an ML model of the study of a defect (r2SCAN+rVV10, against HSE06's band edges) predicts that Cd_Al in rhombohedral CdAlPS (space group R3m) (remark: further charges may be stable) has a formation energy of the defect with the Fermi level at mid-gap, under growth conditions that favour it of 0.73 eV.

ML-r2SCAN+rVV10 with HSE06 band edges gives F_Se in trigonal SrCa2Se3 (space group P-3m1) (in the growth regime where the defect forms most readily) (remark: further charges may be stable) a midgap formation energy of -0.07 eV.

ML-r2SCAN with HSE06 band edges predicts that Sc_i in monoclinic ScSbSe3 (space group C2/c) (in the growth regime where the defect forms most readily) (remark: further charges may be stable) has a midgap formation energy of 2.08 eV.

ML-r2SCAN+rVV10 with HSE06 band edges predicts that Cd_i in orthorhombic Zn2Cd3HgS6 (space group Imm2) (in the growth regime where the defect forms most readily) (remark: further charges may be stable) has a midgap formation energy of 1.81 eV.

ML-r2SCAN with HSE06 band edges predicts that N_O in orthorhombic Ge2ON2 (space group Cmc2_1) (in the growth regime where the defect forms most readily) (remark: further charges may be stable) has a midgap formation energy of 2.54 eV.

an ML model of the study of a defect (r2SCAN+rVV10, against HSE06's band edges) predicts that Cd_Rb in monoclinic Rb3Sc3GeTe7 (space group P2_1/m) (remark: further charges may be stable) has a formation energy of the defect with the Fermi level at mid-gap, under growth conditions that favour it of 1.14 eV.

ML-r2SCAN with HSE06 band edges predicts that Zr_Sc in orthorhombic Sc2S3 (space group Fddd) (in the growth regime where the defect forms most readily) (remark: further charges may be stable) has a midgap formation energy of -0.71 eV.

ML-r2SCAN with HSE06 band edges gives Li_i in rhombohedral CdCN2 (space group R-3m) (in the growth regime where the defect forms most readily) (remark: further charges may be stable) a midgap formation energy of 0.99 eV.

ML-r2SCAN with HSE06 band edges gives Th on Sc's site in Sc2Si2O7 (space group Fd-3m) (in the growth that favours it most) (remark: further charges may be stable) a midgap formation energy of 0.77 eV.

ML-r2SCAN+rVV10 with HSE06 band edges gives C_P in monoclinic CdZnP4 (space group Pc) (in the growth regime where the defect forms most readily) (remark: further charges may be stable) a midgap formation energy of 1.85 eV.

ML-r2SCAN with HSE06 band edges gives O_i in triclinic KGd(CO3)2 (space group P-1) (in the growth regime where the defect forms most readily) (remark: further charges may be stable) a midgap formation energy of 1.77 eV.

ML-r2SCAN with HSE06 band edges predicts that B on Si's site in La2SiO5 (space group P21/c) (in the growth that favours it most) (remark: further charges may be stable) has a midgap formation energy of -0.07 eV.

ML-r2SCAN with HSE06 band edges predicts that O_i in orthorhombic Ba2CaMo3O12 (space group Pna2_1) (in the growth regime where the defect forms most readily) (remark: further charges may be stable) has a midgap formation energy of 2.10 eV.

ML-r2SCAN with HSE06 band edges gives O_As in rhombohedral YZnAsO (space group R-3m) (in the growth regime where the defect forms most readily) (remark: further charges may be stable) a midgap formation energy of 1.41 eV.

an ML model of the study of a defect (r2SCAN, against HSE06's band edges) predicts that interstitial Li in Zn4SeS3 (space group R3m) (remark: further charges may be stable) has a formation energy of the defect with the Fermi level at mid-gap, under growth conditions that favour it of 0.52 eV.

ML-r2SCAN with HSE06 band edges gives Ga_i in hexagonal Mg6GaN5 (space group P6_3/mcm) (in the growth regime where the defect forms most readily) (remark: further charges may be stable) a midgap formation energy of 2.12 eV.